Surrogate-model predictions (not first-principles results).

We ran ML-r²SCAN+U, with HSE06's ε∞ on RbCu2NbO4 [P21/m] and found that its static dielectric constant is 9.1.